Surrogate-model predictions

[ML-r2SCAN+rVV10] film of Fe(100) on SnF4(001) (remark: this method failed a lab check: work of separation): work of separation (WoS) = 0.49 J/m²
[ML-r2SCAN+rVV10] Pnma PtGe(101) on Fm-3m Rh(111): work of separation (WoS) = 3.55 J/m²